A fitted model's guesses for known or invented materials.

ML-DFT-r2SCAN run on SrYAl9Rh5 intermetallic (space group Pm) finished: predicted energy band gap = 0.00 eV